compound	space group	case	theory	remark	result
V2O5	C2/m	Rh on V's site	an ML model of the study of a defect (r2SCAN+rVV10, against HSE06's band edges)	further charges may be stable	formation energy of the defect with the Fermi level at mid-gap, under growth conditions that favour it 2.31 eV
monoclinic As2 Mg2 O7	P21/c	vacant arsenic site, under the most favorable growth conditions for the defect	ML-r2SCAN with HSE06 band edges	further charges may be stable	energy of defect formation with the Fermi level at the gap centre 6.59 eV
cubic As1 Ir1 S1	P213	hydrogen at an interstitial site	an ML model of the study of a defect (r2SCAN+rVV10, against HSE06's band edges)	further charges may be stable	formation energy of the defect with the Fermi level at mid-gap, under growth conditions that favour it 1.89 eV
tetragonal Al4 Se4 Sn1	I-4	hydrogen at an interstitial site	an ML model of the study of a defect (r2SCAN+rVV10, against HSE06's band edges)	further charges may be stable	formation energy of the defect with the Fermi level at mid-gap, under growth conditions that favour it 1.38 eV
monoclinic O3 P1 Sr1	P21/c	vacant phosphorus site, under the most favorable growth conditions for the defect	ML-r2SCAN with HSE06 band edges	further charges may be stable	energy of defect formation with the Fermi level at the gap centre 3.97 eV
monoclinic Ag2 Cd1 S2 Se2 Sn1	C2	palladium at an interstitial site	an ML model of the study of a defect (r2SCAN+rVV10, against HSE06's band edges)	further charges may be stable	formation energy of the defect with the Fermi level at mid-gap, under growth conditions that favour it 1.44 eV
B4SnSe7	Pc	interstitial Se, in the growth that favours it most	ML-r2SCAN with HSE06 band edges	further charges may be stable	energy of defect formation with the Fermi level at the gap centre 2.67 eV
monoclinic Ga1 Nb1 O10 W2	Cc	oxygen self-interstitial, under the most favorable growth conditions for the defect	ML-r2SCAN with HSE06 band edges	further charges may be stable	energy of defect formation with the Fermi level at the gap centre 2.46 eV
tetragonal Cd2 Se1 Te1	P-4m2	bismuth on the selenium site	an ML model of the study of a defect (r2SCAN+rVV10, against HSE06's band edges)	further charges may be stable	formation energy of the defect with the Fermi level at mid-gap, under growth conditions that favour it 1.17 eV
wurtz-stannite Cu2HgSiS4	-	antimony on the silicon site, under the most favorable growth conditions for the defect	ML-r2SCAN with HSE06 band edges	further charges may be stable	energy of defect formation with the Fermi level at the gap centre 1.23 eV
kesterite Ag2ZnSiSe4	-	hydrogen at an interstitial site, under the most favorable growth conditions for the defect	ML-r2SCAN with HSE06 band edges	further charges may be stable	energy of defect formation with the Fermi level at the gap centre 1.62 eV
chalcopyrite InGaSb2	-	gallium-on-indium antisite, under the most favorable growth conditions for the defect	ML-r2SCAN+rVV10 with HSE06 band edges	further charges may be stable	energy of defect formation with the Fermi level at the gap centre 0.02 eV
hexagonal Cu1 Ge1 La3 Se7	P63	antimony on the germanium site, under the most favorable growth conditions for the defect	ML-r2SCAN+rVV10 with HSE06 band edges	further charges may be stable	energy of defect formation with the Fermi level at the gap centre 0.70 eV
monoclinic As1 Mg1 P1 Si1	Cc	silicon-on-magnesium antisite, under the most favorable growth conditions for the defect	ML-r2SCAN with HSE06 band edges	further charges may be stable	energy of defect formation with the Fermi level at the gap centre 1.28 eV
monoclinic Ga1 La2 N3	C2/c	hydrogen at an interstitial site, under the most favorable growth conditions for the defect	ML-r2SCAN with HSE06 band edges	further charges may be stable	energy of defect formation with the Fermi level at the gap centre 0.57 eV
Ge(TeO3)2	P21/c	F on O's site, in the growth that favours it most	ML-r2SCAN with HSE06 band edges	further charges may be stable	energy of defect formation with the Fermi level at the gap centre 0.69 eV
monoclinic Ge1 Te4 V2	P21/c	nitrogen on the tellurium site, under the most favorable growth conditions for the defect	ML-r2SCAN+rVV10 with HSE06 band edges	further charges may be stable	energy of defect formation with the Fermi level at the gap centre 2.66 eV
cubic Cd1 Se1	F-43m	arsenic on the selenium site, under the most favorable growth conditions for the defect	ML-r2SCAN+rVV10 with HSE06 band edges	further charges may be stable	energy of defect formation with the Fermi level at the gap centre 0.95 eV
LiTaO3	R3m	Ti on Ta's site, in the growth that favours it most	ML-r2SCAN with HSE06 band edges	further charges may be stable	energy of defect formation with the Fermi level at the gap centre 0.21 eV
rhombohedral In1 S6 Sc1 Y2	R3	yttrium-on-scandium antisite, under the most favorable growth conditions for the defect	ML-r2SCAN with HSE06 band edges	further charges may be stable	energy of defect formation with the Fermi level at the gap centre 0.00 eV
monoclinic Ba1 S6 Sb2	C2/c	vacant barium site, under the most favorable growth conditions for the defect	ML-r2SCAN with HSE06 band edges	further charges may be stable	energy of defect formation with the Fermi level at the gap centre 0.79 eV
cubic B1 P1	F-43m	beryllium on the boron site	an ML model of the study of a defect (r2SCAN, against HSE06's band edges)	further charges may be stable	formation energy of the defect with the Fermi level at mid-gap, under growth conditions that favour it 0.77 eV
rhombohedral C1 Cu1 N1 S1	R3m	hydrogen at an interstitial site	an ML model of the study of a defect (r2SCAN, against HSE06's band edges, with one trapped carrier's self-interaction removed)	further charges may be stable	formation energy of the defect with the Fermi level at mid-gap, under growth conditions that favour it 0.76 eV
orthorhombic In2 Lu1 Sb3 Se9	Pnma	antimony-on-selenium antisite, under the most favorable growth conditions for the defect	ML-r2SCAN with HSE06 band edges	further charges may be stable	energy of defect formation with the Fermi level at the gap centre 1.00 eV
rhombohedral Bi3 K3 S8 U1	R-3m	cobalt at an interstitial site	an ML model of the study of a defect (r2SCAN+rVV10, against HSE06's band edges)	further charges may be stable	formation energy of the defect with the Fermi level at mid-gap, under growth conditions that favour it 1.24 eV
La2SnS5	Pbam	Ba on Sn's site, in the growth that favours it most	ML-r2SCAN with HSE06 band edges	further charges may be stable	energy of defect formation with the Fermi level at the gap centre 2.47 eV
Cu2CdGeSeS3	Cm	interstitial Pd	an ML model of the study of a defect (r2SCAN, against HSE06's band edges)	further charges may be stable	formation energy of the defect with the Fermi level at mid-gap, under growth conditions that favour it 1.92 eV
monoclinic Al2 Cs1 Ga1 In1 Sb7	Cc	gallium-on-aluminum antisite, under the most favorable growth conditions for the defect	ML-r2SCAN+rVV10 with HSE06 band edges	further charges may be stable	energy of defect formation with the Fermi level at the gap centre -0.04 eV
rhombohedral As1 In2 P1	R3m	phosphorus-on-arsenic antisite, under the most favorable growth conditions for the defect	ML-r2SCAN+rVV10 with HSE06 band edges	further charges may be stable	energy of defect formation with the Fermi level at the gap centre -0.02 eV
orthorhombic O7 Ta2 Ti1	Pnna	vacant titanium site, under the most favorable growth conditions for the defect	ML-r2SCAN with HSE06 band edges	further charges may be stable	energy of defect formation with the Fermi level at the gap centre 4.83 eV
monoclinic S1 Se2 Zn3	Cc	vacant selenium site, under the most favorable growth conditions for the defect	ML-r2SCAN+rVV10 with HSE06 band edges	further charges may be stable	energy of defect formation with the Fermi level at the gap centre 2.14 eV
hexagonal Mg1 Te1	P63/mmc	fluorine on the tellurium site, under the most favorable growth conditions for the defect	ML-r2SCAN+rVV10 with HSE06 band edges	further charges may be stable	energy of defect formation with the Fermi level at the gap centre 0.86 eV